ML estimates for possibly hypothetical materials

Task: estimate the ML-r2SCAN+rVV10 with HSE06 band edges result for ZrAl3(001) on top of LiI(100) (remark: this method failed a lab check).
Answer: n-type Schottky barrier height 2.20 eV

Task: estimate the ML-r2SCAN+rVV10 on a learned potential's paths result for diffusion of interstitial Ag in AgVP2S6 in P1, no. 1 (ion charge: 1, path: the easiest).
Answer: migration barrier E_m 0.40 eV